Surrogate-model predictions for materials that may not exist (not calculations).

Calculations on NiBiLa$_{4}$ [F$\bar{4}$3m, cubic] with ML-DFT-r2SCAN yield a bare intraband plasma frequency ħω_p of 1.55 eV. Calculations on RhNiCo [I4mm, tetragonal] with ML-DFT-r2SCAN yield a bare intraband plasma frequency ħω_p of 6.63 eV.